ML estimates for possibly hypothetical materials (not simulated directly):

When single-layer WSi₂N₄/TaN(100) is calculated with ML-r2SCAN+rVV10, the unrelaxed work of separation is 0.76 J/m².
When the V_In defect in AsIn (space group F-43m) (optimal growth conditions for forming the defect) is calculated with ML-r2SCAN+rVV10 with HSE06 band edges (remark: further charges may be stable), the formation energy with Fermi level in mid gap is 2.31 eV.
We ran ML-RPBE on the (001) surface of TbV2Ru3 (space group P4/mmm) and found that its adsorption energy of H by RPBE is -0.59 eV.
When CsAlW2O8 (space group Cmcm) is calculated with ML-r2SCAN meta-GGA, the shear modulus is 27.4 GPa.
When Bi₂TeO₆(010) (Cmce) on top of Si(110) (Fd-3m) is calculated with ML-r2SCAN+rVV10 with HSE06 band edges, the valence offset (film less substrate) is -1.93 eV.
When CrCo₂Ga/6H-SiC(000-1) is calculated with ML-r2SCAN with HSE06 band edges (remark: this method failed a lab check), the electron barrier is 1.05 eV.
When glassy S₄₃Ge₂₇Si₁₇Se₁₃ is calculated with ML-HSE06 hybrid DFT (remark: a learned potential made the glass), the predicted gap without tail states is 2.47 eV.
We ran ML-r2SCAN meta-GGA on CdCoCsSb₄Th₂ (space group P1) and found that its mean electron effective mass is 1.71 m_e.
We ran ML-r2SCAN meta-GGA on Au₃Ta/a-Al₂O₃, with 7 O/nm² at the interface (remark: a learned potential made the glass; this method failed a lab check) and found that its effective work function is 5.85 eV.
When Rh₂Sn/InGaP₂(001) is calculated with ML-r2SCAN meta-GGA, the interface energy is 0.25 J/m².
When the (1 0 0) facet of O₅RbZr (space group I4₁/amd) is calculated with ML-r2SCAN+rVV10, the surface energy is 0.37 J/m2.
When amorphous As68Ti22Al10 oxynitride with 17% N is calculated with an ML model of a learned potential, the density is 3.91 g/cm³.
We ran ML-r2SCAN meta-GGA on the (10-10) facet of Mg₃PtRh₂Y₃ (space group P-62m) and found that its adsorption energy of NH3 by r2SCAN is -0.92 eV.
We ran ML-r2SCAN+rVV10 on amorphous C51H49 at 1.825 g/cm³ (remark: a learned potential made the glass) and found that its formation energy is 0.12 eV/atom.
We ran ML-r2SCAN+rVV10 with HSE06 band edges on Fm-3m NaCl(100) on Pm-3m BaSnO3(100), fit 2 and found that its valence offset (film less substrate) is -0.49 eV.
When SrSn2Sb2 (space group I4/mmm) is calculated with ML-r2SCAN+rVV10, the predicted band gap is 0.00 eV.
We ran ML-r2SCAN+rVV10 on an Ir(001)/Zr-terminated aluminium diboride-type ZrB₂(0001) stack (remark: this method failed a lab check) and found that its work of separation is 6.38 J/m².
We ran ML-r2SCAN+rVV10 on CrMoO₈Pd (space group C2/m) and found that its mean electron effective mass is 2.23 m_e.
We ran ML-r2SCAN meta-GGA on PdSn₃/InGaAs₂(110) and found that its interface energy is 0.56 J/m².
When ZrC/GaP(001) is calculated with ML-r2SCAN meta-GGA, the interface energy is 0.27 J/m².
When a-SiO₂/(Mo,Pm)Ox/a-HfO₂ (Mo:Pm = 50:50 in the interlayer) is calculated with ML-r2SCAN meta-GGA (remark: a learned potential made the glass; this method failed a lab check; the HfO2 is largely crystalline), the threshold shift is -0.354 V.
When Rb3Al9Sn3Te6As14 (space group P-1) is calculated with ML-r2SCAN+rVV10 (remark: without LO-TO splitting), the highest zone-center phonon frequency is 379 cm-1.
We ran ML-r2SCAN+rVV10 with HSE06 band edges on YMg(110) (Pm-3m)/FeSe₂(101) (Pnnm) (remark: this method failed a lab check) and found that its electron barrier is 0.99 eV.
We ran ML-r2SCAN meta-GGA on the V_C⁰ defect in C₁₃H₂₀Br₂O₅ (space group P1) (C-rich chemical potentials) and found that its formation energy is 0.15 eV.